{"compound": "amorphous Ti0.8N0.2O2.1 on monolayer MoTe2", "method": "ML-r2SCAN with hybrid band edges", "remark": "a learned potential made the glass; this method failed a lab check", "electron barrier height [eV]": -0.3}
{"compound": "4H-SiC/amorphous Al0.5Si0.5N1.17 interface", "method": "ML-r2SCAN with hybrid band edges", "remark": "a learned potential made the glass; this method failed a lab check", "electron barrier height [eV]": 0.9}